# Values estimated by a neural network for possibly hypothetical materials (not calculations)

Calculations on K₂Ba₃Ca₂Sb₂As₂ [Pmc2₁, No. 26] (at T = 300 K) with ML-DFT (r2SCAN) yield a frequency at 50% cumulative lattice thermal conductivity of 30.7 1/cm.

With ML-DFT (r2SCAN), we obtain for NaYSiS4 [I-4] (at 300 K) a frequency at 50% cumulative lattice thermal conductivity of 37.2 1/cm.